Learned estimates of DFT results for materials that may not exist.

We ran ML-DD-RSH-CAM on Sr on Ag's site in Al3SiAg3Sn2Te12 (C2/c) (remark: further charges may be stable) and found that its donor level (+1/0) above Ev is 1.12 eV.
When NH4AlGeO4 (I-4) is calculated with ML-HSE06, the predicted VBM–CBM gap is 6.02 eV.
We ran ML-HSE06 on Ba2PuTaO6 (Cm) and found that its predicted VBM–CBM gap is 2.41 eV.
When the Zn(0001)/BiOCl monolayer junction is calculated with ML-r2SCAN+rVV10 with HSE06 band edges (remark: this method failed a lab check), the Schottky barrier height for electrons is -0.23 eV.
When the (011) surface of La7Lu3Mo6Se11 (P1) is calculated with ML-r²SCAN, the work function Φ is 3.02 eV.
When cubic PbS(100) on cubic TiC(100) is calculated with ML-r2SCAN+rVV10 (remark: this method failed a lab check), the work of separation W_sep is 0.82 J/m^2.
When LiBa4GaSb4 (Pban) is calculated with ML-r2SCAN+rVV10, the predicted VBM–CBM gap is 0.48 eV.
We ran ML-r²SCAN on Be3WN4 (I-42m) (remark: without LO-TO splitting) and found that its maximum zone-center phonon frequency (no LO-TO splitting) is 934 1/cm.
We ran ML-HSE06 on a V_O center in Ga3ScO6 (Cmc21) (remark: further charges may be stable) and found that its donor level (+1/0) above Ev is 3.33 eV.
When Ni6Al2O9 (P-31m) is calculated with ML-HSE06, the electronic dielectric constant is 4.13.
When F vacancy in BaSnF4 (Cmcm) is calculated with ML-DD-RSH-CAM (remark: further charges may be stable), the donor level (+1/0) above Ev is 4.40 eV.
We ran ML-r2SCAN+U on CsBa2ZnFe4F19 (P-1) and found that its bulk elastic modulus is 46.3 GPa.